Estimates, from a fitted model

Columns: ML-estimated melting point [K]; ML-estimated average atomic volume [Å³ per atom]; ML-estimated bulk modulus [gigapascals]
Rb2Lu3SF15 is 884, 15.4, 37.8
Er2Te3Se9 is 952, 27, 31.0
YbHO is 1454, 11.8, 76
Tb2H4Rh3Br11 is 616, 24, 17.3
Cs2Se is 919, 44, 13.8
HgSrGeS4 (Ama2, no. 40) is 1172, 25, 40.8
NbCd is 1567, 18.9, 117
LiMg2H5 is 875, 9.9, 39.4